Estimates, from a fitted model

Each compound, then its ML-estimated hardness [GPa]
Yb0.13Sc0.87BO3 | 8.5
YN5O14 | 1.48
KSrDyS3 | 1.94
La2Zr2S7 | 3.20
Zr2N2O | 16.5
AlIn0.5B0.5Rh3 (space group Pm-3m) | 7.0
Zr2Cl | 3.82
Y4NbC5 | 12.4
MnMo2 | 7.1
Ti0.07W0.93C | 28.9
FeYNiCu | 4.30
Cs5Al3F14 | 1.47
PbPt0.6Li0.4 | 2.33
P0.85V0.15FeTiO5 | 6.6
Rb5SiP3 | 1.60
V1.82Fe0.08Cr0.07Mn0.0285Zn0.0015O3 | 12.8